# Predictions of a model fitted to DFT for known or invented materials

[ML-r²SCAN, quasi-harmonic to first order] LiSe (Pnma): direction-averaged linear expansion coefficient αL(300 K) computed with the r2SCAN functional = 30.2 10⁻⁶/K
[ML-r²SCAN+rVV10] Ge3Se4 (P-1): orientation-averaged linear expansion coefficient α(300 K) = 14.2 10⁻⁶/K
[ML-r²SCAN+rVV10, quasi-harmonic to first order] K6Li2CuSb2P (P3): direction-averaged linear expansion coefficient αL(300 K) computed with the r2SCAN functional = 28.9 10⁻⁶/K
[ML-r2SCAN] C9H9BrO3 (P2_1): orientation-averaged linear expansion coefficient α(300 K) = 22.7 10⁻⁶/K
[ML-r2SCAN] C12H18ClNO2 (P2_1): orientation-averaged linear expansion coefficient α(300 K) = 25.0 10⁻⁶/K
[ML-r²SCAN, quasi-harmonic to first order] Zr5P3N2 (R-3m): direction-averaged linear expansion coefficient αL(300 K) computed with the r2SCAN functional = 7.6 10⁻⁶/K
[ML-r²SCAN, quasi-harmonic to first order] CuMnPtO6 (C2/c): direction-averaged linear expansion coefficient αL(300 K) computed with the r2SCAN functional = 7.8 10⁻⁶/K
[ML-r²SCAN, quasi-harmonic to first order] Zn2Ti3O8 (P4_332): direction-averaged linear expansion coefficient αL(300 K) computed with the r2SCAN functional = 5.6 10⁻⁶/K
[ML-r²SCAN, quasi-harmonic to first order] Th3P2N2 (R-3m): direction-averaged linear expansion coefficient αL(300 K) computed with the r2SCAN functional = 6.8 10⁻⁶/K
[ML-r2SCAN] BaAl4Sb2O12 (I4/m): orientation-averaged linear expansion coefficient α(300 K) = 5.6 10⁻⁶/K
[ML-r²SCAN, quasi-harmonic to first order] antifluorite Mg2C: direction-averaged linear expansion coefficient αL(300 K) computed with the r2SCAN functional = 11.2 10⁻⁶/K
[ML-r2SCAN] Cu4As4W (Fm-3m): orientation-averaged linear expansion coefficient α(300 K) = 12.3 10⁻⁶/K
[ML-r2SCAN] Ba2Al7Ga2Ni2 (P321): orientation-averaged linear expansion coefficient α(300 K) = 12.8 10⁻⁶/K
[ML-r²SCAN+rVV10, quasi-harmonic to first order] Sr2GaSiP (P21/m): direction-averaged linear expansion coefficient αL(300 K) computed with the r2SCAN functional = 12.2 10⁻⁶/K
[ML-r2SCAN] Zr6N5 (P4/mmm): orientation-averaged linear expansion coefficient α(300 K) = 6.6 10⁻⁶/K
[ML-r²SCAN, quasi-harmonic to first order] BaSnSb2 (P4/nmm): direction-averaged linear expansion coefficient αL(300 K) computed with the r2SCAN functional = 17.7 10⁻⁶/K
[ML-r²SCAN+rVV10] SnGe7O8 (R3m): orientation-averaged linear expansion coefficient α(300 K) = 10.7 10⁻⁶/K
[ML-r2SCAN] SrCaBeAs2 (C2/c): orientation-averaged linear expansion coefficient α(300 K) = 13.6 10⁻⁶/K
[ML-r2SCAN] Sr4Hf3O10 (I4/mmm): orientation-averaged linear expansion coefficient α(300 K) = 7.8 10⁻⁶/K
[ML-r²SCAN, quasi-harmonic to first order] Mo8Si (P-6m2): direction-averaged linear expansion coefficient αL(300 K) computed with the r2SCAN functional = 6.1 10⁻⁶/K
[ML-r²SCAN, quasi-harmonic to first order] ScHfMo3C5 (Pmn2_1): direction-averaged linear expansion coefficient αL(300 K) computed with the r2SCAN functional = 5.6 10⁻⁶/K
[ML-r2SCAN] La2SbO5 (P2_1/c): orientation-averaged linear expansion coefficient α(300 K) = 7.5 10⁻⁶/K
[ML-r²SCAN, quasi-harmonic to first order] Zn9Ag5PRhAu12 (R3m): direction-averaged linear expansion coefficient αL(300 K) computed with the r2SCAN functional = 18.5 10⁻⁶/K
[ML-r2SCAN] Hf35Zn7Mo3N32 (I4/m): orientation-averaged linear expansion coefficient α(300 K) = 6.9 10⁻⁶/K
[ML-r2SCAN] NaAlB4 (P6/mmm): orientation-averaged linear expansion coefficient α(300 K) = 11.2 10⁻⁶/K
[ML-r²SCAN+rVV10, quasi-harmonic to first order] Li4ZnP2 (I212121): direction-averaged linear expansion coefficient αL(300 K) computed with the r2SCAN functional = 24.1 10⁻⁶/K
[ML-r²SCAN, quasi-harmonic to first order] LiCdPS4 (I-4): direction-averaged linear expansion coefficient αL(300 K) computed with the r2SCAN functional = 12.8 10⁻⁶/K
[ML-r²SCAN, quasi-harmonic to first order] LaNi2Zn (R-3m): direction-averaged linear expansion coefficient αL(300 K) computed with the r2SCAN functional = 12.2 10⁻⁶/K
[ML-r²SCAN, quasi-harmonic to first order] Cr4AgSc (F-43m): direction-averaged linear expansion coefficient αL(300 K) computed with the r2SCAN functional = 13.7 10⁻⁶/K
[ML-r²SCAN+rVV10, quasi-harmonic to first order] GeSe (Ama2): direction-averaged linear expansion coefficient αL(300 K) computed with the r2SCAN functional = 11.8 10⁻⁶/K
[ML-r²SCAN, quasi-harmonic to first order] MnSeCo (R-3m): direction-averaged linear expansion coefficient αL(300 K) computed with the r2SCAN functional = 17.4 10⁻⁶/K
[ML-r²SCAN, quasi-harmonic to first order] Ni3RhPt2 (P4/mmm): direction-averaged linear expansion coefficient αL(300 K) computed with the r2SCAN functional = 10.8 10⁻⁶/K